Output of a DFT surrogate (not simulated directly)

We ran ML-r2SCANh on Ce₂Te₄S₁₁ [C2/c, monoclinic] and found that its static dielectric constant ε_0 is 19.1.

When Ag₂NiMnO₄ [P2/c, monoclinic] is calculated with ML-r2SCAN+U, with HSE06's ε∞, the static dielectric constant ε_0 is 11.0.